tetragonal Zn₂Cd₄Ga₃Ag₃Se₁₂ (I-42m) (at 300 K) was studied in ML-r2SCAN+rVV10, where its κ_lat without phonon-isotope scattering equals 1.0 W/(m K).
Within ML-DFT-r2SCAN, Hf2ScIn3O8F4 (I4/mmm) is found to have an isotopically pure average lattice thermal conductivity at 300 K (r2SCAN, BTE) of 4 W/(m K).